According to ML-r2SCAN with HSE06 band edges, a missing aluminum atom (VAl) in Ag2Al2Se3S [C2] (remark: further charges may be stable) has a transition level ε(+1/0) measured down from the CBM of 1.9 eV.

According to ML-r2SCAN with HSE06 band edges, hydrogen at an interstitial site (H_i) in Sc2WO6 [Pmn21] (remark: further charges may be stable) has a transition level ε(+1/0) measured down from the CBM of 0.7 eV.

According to ML-r2SCAN with HSE06 band edges, the rubidium self-interstitial (Rb_i) in RbZnP [P4/nmm] (remark: further charges may be stable) has a transition level ε(+1/0) measured down from the CBM of 0.0 eV.

According to ML-r2SCAN with HSE06 band edges, Ta on Ge's site in Ca2Ge [P-3] (remark: further charges may be stable) has a transition level ε(+1/0) measured down from the CBM of 0.3 eV.

According to ML-r2SCAN+rVV10 with HSE06 band edges, H on Se's site in Er2MgSe4 [Fd-3m] (remark: further charges may be stable; 4f levels left out) has a transition level ε(+1/0) measured down from the CBM of 0.6 eV.

According to ML-DD-RSH-CAM, P on Zn's site in ZnGeP2 [I-42d] (remark: further charges may be stable) has a transition level ε(+1/0) measured down from the CBM of 0.8 eV.

According to ML-DD-RSH-CAM, a cobalt dopant on a cadmium site (CoCd) in MgHg2CdTe4 [I-42m] (remark: further charges may be stable) has a transition level ε(+1/0) measured down from the CBM of 1.2 eV.

According to ML-HSE, copper at an interstitial site (Cu_i) in NaNbO3 [R-3c] (remark: further charges may be stable) has a transition level ε(+1/0) measured down from the CBM of 0.0 eV.

According to ML-DD-RSH-CAM, the oxygen self-interstitial (O_i) in La2Sn2O7 [P-1] (remark: further charges may be stable) has a transition level ε(+1/0) measured down from the CBM of 3.7 eV.

According to ML-DD-RSH-CAM, O vacancy in Gd3ScO6 [Ia-3] (remark: further charges may be stable) has a transition level ε(+1/0) measured down from the CBM of 1.4 eV.

According to ML-HSE, a tin dopant on a bismuth site (SnBi) in beta-Bi2O3 (remark: further charges may be stable) has a transition level ε(+1/0) measured down from the CBM of 0.9 eV.

At the ML-r2SCAN with HSE06 band edges level, the oxygen self-interstitial (O_i) in YOF [R-3m] (remark: further charges may be stable) shows a transition level ε(+1/0) measured down from the CBM of 5.6 eV.